amorphous Zr0.6Tm0.4O1.8 on 4H-SiC; ML-r2SCAN with hybrid band edges (remark: a learned potential made the glass; this method failed a lab check; 4f levels left out); electron tunneling barrier: 0.34 eV
Li2SnTeO6 (Pnn2), (100) surface, from the bulk band edges; ML-r2SCAN; VBM depth below vacuum: 8.20 eV
BeO (P63mc), F_O; ML-r2SCAN with HSE06 band edges (remark: further charges may be stable); charge-state transition level (0/-1) referenced to the VBM: 7.91 eV
AlP/Al0.4375Ga0.5625Sb on Zn0.8125Cd0.1875S(110); ML-HSE06 + spin-orbit coupling (remark: this method failed a lab check); CBM of Al0.4375Ga0.5625Sb relative to AlP: -0.07 eV
SiO2 with a RhTi metal gate; ML-r2SCAN (remark: a learned potential made the glass); ideal work of separation with unrelaxed surfaces: 1.93 J/m^2
rhombohedral RbHoO2(10-14)/hexagonal CdS(0001)A interface; ML-r2SCAN+rVV10 (remark: this method failed a lab check); work of separation per unit area: 0.79 J/m^2
Mg5Mn5BiO13 (C2/c); ML-r2SCAN+U; electron effective mass: 2.00 m_e
PbTi5O11 (P21/c), interstitial Pb, in the growth that favours it most; ML-r2SCAN with HSE06 band edges (remark: further charges may be stable); defect formation enthalpy with the Fermi energy at midgap: 1.49 eV